Compound & Space group & Case & Functional & Ionisation energy [eV] \\
\hline
AgAuBr₄(100) & #15 & - & ML-r²SCAN+D4 & 6.5 \\
Rb₂(BrO₂)(BrO₃) & #26 & (120) surface & ML-r2SCAN & 5.9 \\
SbSeS & C2/m & (11-2) surface & ML-r²SCAN+rVV10 & 5.3 \\
LiMnScTi₃O₈(112̄0) & #160 & - & ML-r2SCAN & 3.7 \\
Cd₂Si₂As₃P(111̄) & #5 & - & ML-r2SCAN & 5.4 \\
IrPTe(210) & #198 & - & ML-r²SCAN+rVV10 & 5.0 \\
ordered Ge₀.₅Si₀.₅(101̄7) & #166 & - & ML-r2SCAN & 4.9 \\
Ga₂SiSe(110) & #33 & - & ML-r2SCAN & 5.1 \\